Estimates, from a fitted model

# ML-estimated unit-cell parameter a [ångströms]; ML-estimated Debye temperature [kelvin]
ZnO0.83S0.17 [P6_3mc]: 3.593, 401
LaSeCl [P6_3/mmc]: 4.880, 255
Ce3GeN [Pm-3m]: 4.983, 258
Rh0.9Ir0.1Te2 [P-3m1]: 4.336, 216
Ce0.25Gd0.75 [R-3m]: 4.337, 160
Rh2SnIr2 [P4/mbm]: 5.186, 280
Ge2InSc2 [P4/mbm]: 7.18, 306
Ti0.19V0.81PtGe [F-43m]: 6.51, 289